Surrogate-model predictions

ML-estimated r²SCAN+rVV10 run on tetragonal HfSiS(001) grown on cubic ZnSe(100) (remark: this method failed a lab check: work of separation) finished: work of separation = 0.31 J/m²
ML-estimated r²SCAN+rVV10 run on I4/mcm TiSb2(112) on Pm-3m HoTl(111) finished: work of separation = 2.31 J/m²
ML-estimated r²SCAN+rVV10 run on Cmmm Nb5B6(010) on P-4m2 InGaP2(112) [zincblende (110)] (remark: this method failed a lab check: work of separation) finished: work of separation = 3.05 J/m²
ML-estimated r²SCAN+rVV10 run on cubic TiTc(100) grown on tetragonal CuAlTe2(103) (remark: this method failed a lab check: work of separation) finished: work of separation = 2.91 J/m²